1. GeO$_{2}$–InAlAs$_{2}$ interface: ML-r2SCAN with hybrid band edges (remark: a learned potential made the glass; this method failed a lab check) conduction band offset (GeO$_{2}$ minus InAlAs$_{2}$) 0.68 eV
2. Sc$_{0.8}$Al$_{0.2}$O$_{1.5}$–1L MoTe$_{2}$ interface: ML-r2SCAN with hybrid band edges (remark: a learned potential made the glass; this method failed a lab check) conduction band offset (Sc$_{0.8}$Al$_{0.2}$O$_{1.5}$ minus MoTe$_{2}$) 2.26 eV